Estimated by a model fitted to DFT

hexagonal tungsten carbide (101̄0) on orthorhombic antiperovskite Sr₃SiO(010)
functional: estimated r²SCAN+rVV10
remark: this method failed a lab check: work of separation
work of separation: 1.66 J/m²

brookite-type titanium dioxide (110) with a rhodium(001) overlayer
functional: estimated r²SCAN+rVV10
remark: this method failed a lab check: a work of adhesion's change between two substrates
work of separation: 1.59 J/m²

tetragonal titanium trialuminide (001) on cubic aluminum phosphide (100)
functional: estimated r²SCAN+rVV10
remark: this method failed a lab check: work of separation
work of separation: 2.75 J/m²

orthorhombic Ag₃Sn(001) on orthorhombic CsS(101)
functional: estimated r²SCAN+rVV10
remark: this method failed a lab check: work of separation
work of separation: 0.42 J/m²

tetragonal barium hydride iodide (001) on cubic indium antimonide (100)
functional: estimated r²SCAN+rVV10
work of separation: 0.39 J/m²

CsCl-type LiTl(111) on cubic yttrium dihydride (111)
functional: estimated r²SCAN+rVV10
work of separation: 1.07 J/m²

tetragonal iron platinum (101) on rhombohedral Sr₃P₂O₈(0001)
functional: estimated r²SCAN+rVV10
remark: this method failed a lab check: work of separation
work of separation: 0.53 J/m²

rhombohedral bismuth(0001) on rhombohedral TlErS₂(0001)
functional: estimated r²SCAN+rVV10
remark: this method failed a lab check: work of separation
work of separation: 0.25 J/m²

Pbcn MgNb2O6(100) on I-42d CuBS2(103)
functional: estimated r²SCAN+rVV10
work of separation: 0.83 J/m²

tetragonal cadmium silicon arsenide (101) on tetragonal lead titanate (210)
functional: estimated r²SCAN+rVV10
work of separation: 0.53 J/m²

cubic Laves phase HfMo₂(111) on cubic LaZn(110)
functional: estimated r²SCAN+rVV10
work of separation: 3.44 J/m²

tetragonal MnIr(112) on tetragonal magnesium fluoride (100)
functional: estimated r²SCAN+rVV10
remark: this method failed a lab check: work of separation
work of separation: 0.61 J/m²

NaCl-type terbium monotelluride (100) on cubic rubidium bromide (100)
functional: estimated r²SCAN+rVV10
remark: this method failed a lab check: work of separation
work of separation: 0.27 J/m²

titanium disilicide (111) (Fddd) on orthorhombic Ir₂Si(100)
functional: estimated r²SCAN+rVV10
work of separation: 4.5 J/m²

R-3m Bi2Se3(0001) on R-3m RbLaS2(0001)
functional: estimated r²SCAN+rVV10
work of separation: 0.24 J/m²

tetragonal tin(101) on tetragonal zirconium dihydride (101)
functional: estimated r²SCAN+rVV10
work of separation: 1.69 J/m²